Estimates, from a fitted model

Each compound, then its ML-estimated band gap energy [electronvolts]
Cs8Cr4WI24 is 1.2
CsSn0.13Ge0.87Br3 (space group R3m, rhombohedral) is 2.4
Na0.92Li0.08I is 5.6
Pr1.9Bi0.1O3 is 4.0
Cs2Ge3(SbS5)2 is 2.5
NaPTlSe3 (space group C2/m, monoclinic) is 2.1
La4CCl6O is 2.5
AgCl0.52Br0.48 is 2.7
Ni0.82Cr0.18O is 3.2
Y2GeTeO4 is 2.2
RbNiI3 is 1.5
K2NaIn0.99Al0.01P2 is 1.4
CdLaS2Cl is 2.6
RbPb0.56Te0.44I3 is 1.5
SrHo2Se4 is 2.3
K0.8Rb0.2Br is 6.9
CsSnCl2.9Br0.1 is 2.7
KAg2Sb is 0.77
BaDy2S4 is 2.8
BaNbCuS3 (space group Pnma, orthorhombic) is 0.9
RbYSe2 is 3.2
Gd2CrCoO6 is 1.4
Cs3InSe3 (space group P2_1/c, monoclinic) is 2.8
Al0.12In1.88Se4Sr is 2.4